Q: What does ML-DFT (r2SCAN) give for Li3MoO3Br3 (P-1) (remark: without LO-TO splitting)?
A: The highest Γ-point phonon frequency is 984 cm⁻¹.